# Estimates from a network trained on simulations for possibly hypothetical materials (not first-principles results)

ML-r²SCAN run on Cd₂SO₄ (space group P2/c, No. 13) finished: electronic contribution to the dielectric constant from r2SCAN = 3.6
ML-r2SCAN+rVV10 run on tetragonal WSi₂ (001) grown on cubic NaBr (100) (remark: this method failed a lab check) finished: work of separation per unit area = 0.3 J m-2
ML-r²SCAN run on Sc₃TiCo₄Ru₄Ga₄ (space group P4̄3m, No. 215) finished: E_form = -0.5 eV per atom
ML-r2SCAN+rVV10 run on tetragonal Ba₃In₂O₆ (001) grown on trigonal BaMg₂P₂ (0001) (remark: this method failed a lab check) finished: work of separation per unit area = 1.3 J m-2
ML-r²SCAN run on La₆GaSi₂ (space group Immm, No. 71) finished: resistivity ρ at 300 K = 292 uOhm cm
ML-r²SCAN run on CaMgF4 (space group C2/c), at 300 K finished: isotopically pure κ_ph = 4 W m⁻¹ K⁻¹
ML-r²SCAN run on Fe₂RhNb₂ (space group C2/m, No. 12) finished: predicted VBM–CBM gap = 0.0 eV
ML-r²SCAN run on Ta₂CrH₂ (space group P6mm, No. 183) finished: E_form = -0.1 eV per atom
ML-r²SCAN run on ScW₃(110) (space group Pm3̄m, No. 221) finished: workfunction = 4.0 eV
ML-HSE06 with spin–orbit coupling run on AlP/Ga₀.₆₈₇₅In₀.₃₁₂₅As heterojunction grown on GaAs(110) (remark: this method failed a lab check) finished: valence band offset ΔE_v (positive if lower in In₀.₃₁₂₅Ga₀.₆₈₇₅As) = -1.1 eV
ML-r2SCAN+rVV10 run on lanthanum magnesium barium oxynitride glass (Mg/(La+Mg+Ba) = 0.16, Ba/(La+Mg+Ba) = 0.1, N/(N+O) = 0.13) (remark: a learned potential made the glass) finished: formation energy E_f = -3.1 eV per atom
ML-r2SCAN+rVV10 run on Li2Cr2O7 (space group Pnma) finished: predicted VBM–CBM gap = 2.7 eV
ML-r²SCAN run on Ti₃CrMn₄(103) (space group P4/mmm, No. 123) finished: specific surface energy = 2.0 J m-2
ML-r2SCAN with HSE06 band edges run on Mg₂Ti₃O₈ (space group P6₃mc, No. 186), Br-for-O substitution, in the growth that favours it most (remark: further charges may be stable) finished: energy of defect formation with the Fermi level at the gap centre = -0.2 eV
ML-HSE06 run on HfPbCl6 (space group R-3m) finished: electronic contribution to the dielectric constant = 3.4
ML-HSEsol run on Ca₄BeTe₅ (space group I4̄, No. 82) (remark: without LO-TO splitting) finished: top zone-centre optical mode = 382 cm^-1